Compound	Space group	Theory	Remark	Result
Ba2 Bi1 Ga1 O5	Cmc21	ML-r²SCAN	-	formation enthalpy -2.28 eV per atom
amorphous Ta50Y50 oxynitride with 39% N	-	an ML model of a learned potential	-	mass density (ρ) 6.09 g cm⁻³
rhombohedral CdCN2 (01-12)/tetragonal BaMoO4 (001) junction	-	ML-r²SCAN+rVV10	this method failed a lab check	ideal work of separation 0.61 J/m²
Li8 Si1 Te6	P-1	ML-r²SCAN+rVV10	-	m_h* 0.88 mₑ